At the ML model of a dielectric-dependent hybrid + SOC level, the NaTaxSb1−xO3 (x = 0.5)–Ba0.5Pb0.5Sn0.25Ti0.75O3 heterointerface on KTaO3(001) (remark: this method failed a lab check) shows a CBO (Ba0.5Pb0.5Sn0.25Ti0.75O3 relative to NaTa0.5Sb0.5O3) of -0.89 eV.
At the ML model of a dielectric-dependent hybrid + SOC level, the LaxBi1−xGaO3 (x = 0.5)–KTaxSb1−xO3 (x = 0.5) heterointerface on PbTiO3(001) (remark: this method failed a lab check) shows a VBO (La0.5Bi0.5GaO3 relative to KTa0.5Sb0.5O3) of 1.13 eV.
At the ML-r²SCAN+U level, monoclinic Li2VO3 (C2/m) shows a bulk modulus of 118 GPa.
At the ML-r²SCAN level, Sc30Al3Fe2Sn3C2 (P3m1) shows an unscreened plasma frequency of 1.06 eV.